Machine-learning estimates, not calculations

We ran ML-predicted r2SCAN+rVV10 on cubic sodium bromide (100) covered by tetragonal tin monoxide (001) and found that its work of separation W_sep is 0.2 J/m^2.